Surrogate-model predictions

compound; symmetry; case; method; remark; result
beta-silicon nitride; -; Be_i–S_N pair; ML-predicted HSE06; -; E_bind (neutral defects, energy cost of separating the pair) 1.03 eV
indium phosphide; -; O_i–F_P pair; ML-estimated HSE06; -; E_bind ((F_P-O_i)⁰ from F_P⁰ + O_i⁰, energy cost of separating the pair) 0.9 eV
germanium; -; Nb_Ge–Al_Ge pair; surrogate HSE06; -; E_bind (Fermi energy at the conduction band edge, energy cost of separating the pair) 0.35 eV
4H-silicon carbide; -; Ba_Si–B_Si pair; ML-predicted HSE06; shallow levels aren't counted; (+/0) CTL above the VBM 0.55 eV
diamond cubic Si; Fd-3m; F on Si's site next to Sn on Si's site; estimated HSE06; shallow levels aren't counted; (+/0) CTL above the VBM 0.73 eV
monoclinic HfO2; P21/c; interstitial Cr next to interstitial vanadium (V, which isn't a vacancy); estimated HSE06; -; E_bind (neutral defects, energy cost of separating the pair) 0.79 eV
zinc-blende SiGe; F-43m; B on Si's site next to S on Ge's site, an ordered alloy; surrogate HSE06; -; E_bind ((B_Si-S_Ge)⁻ from B_Si⁻ + S_Ge⁰, energy cost of separating the pair) 0.3 eV
gallium antimonide; -; carbon–vacancy pair moving on the gallium sublattice, doubly negative; estimated r2SCAN; -; migration barrier 2.26 eV
CaF2; Fm-3m; S on F's site next to a vacancy of Ca; ML-estimated HSE06; shallow levels aren't counted; (+/0) CTL above the VBM 3.4 eV
InGaZnO4; P2/m; Al on In's site next to interstitial F, an ordered alloy; estimated HSE06; shallow levels aren't counted; (+/0) CTL above the VBM 0.6 eV
cuprite (copper(I) oxide); -; Ti_Cu–P_O pair; surrogate HSE06; shallow levels aren't counted; (+/0) CTL above the VBM 0.23 eV
anatase titanium dioxide; -; gallium interstitial migration, singly positive; ML-predicted HSE06; -; migration barrier 0.96 eV
cubic scandia; -; Mn_i–Nb_Sc pair; surrogate HSE06; shallow levels aren't counted; (4+/3+) CTL above the VBM 2.09 eV
magnesium oxide; -; Ca_Mg–B_Mg pair; ML-estimated HSE06; -; E_bind ((B_Mg-Ca_Mg)⁰ from B_Mg⁰ + Ca_Mg⁰, energy cost of separating the pair) 0.32 eV
2H-WS2; P63/mmc; Ti on W's site next to Y on W's site; surrogate HSE06; shallow levels aren't counted; (2−/3−) CTL above the VBM 1.39 eV
rhombohedral perovskite LAO; -; Re_La–Ca_La pair; surrogate HSE06; -; E_bind ((Ca_La-Re_La)⁰ from Ca_La⁻ + Re_La⁺, energy cost of separating the pair) 0.2 eV
monoclinic zirconium dioxide; -; ruthenium interstitial migration, triply positive; ML-r2SCAN; -; migration barrier 3.23 eV
cubic yttria; Ia-3; V_Y–Sn_Y pair; estimated HSE06; shallow levels aren't counted; (+/2−) CTL above the VBM 1.68 eV
HZO; Pc; Ti_Hf–Sr_Hf pair, ordered mixed crystal; ML-HSE06; -; E_bind ((Sr_Hf-Ti_Hf)³⁻ from Sr_Hf²⁻ + Ti_Hf⁻, energy cost of separating the pair) -0.16 eV
zinc oxide; -; Zn_i–Sn_Zn pair; surrogate HSE06; -; E_bind (neutral defects, energy cost of separating the pair) 0.05 eV
wurtzite GaN; P63mc; interstitial Be next to interstitial H; ML-predicted HSE06; -; E_bind ((Be_i-H_i)³⁺ from Be_i²⁺ + H_i⁺, energy cost of separating the pair) -0.73 eV
tetragonal rutile tin dioxide; -; Sc_Sn–F_O pair; ML-HSE06; -; E_bind (Fermi energy at the conduction band edge, energy cost of separating the pair) 0.84 eV
gallium arsenide; -; S_As–Nb_Ga pair; surrogate HSE06; -; E_bind (neutral defects, energy cost of separating the pair) 0.39 eV
alpha-quartz silica; -; Zn_Si–Ca_Si pair; surrogate HSE06; shallow levels aren't counted; (3−/4−) CTL above the VBM 4.73 eV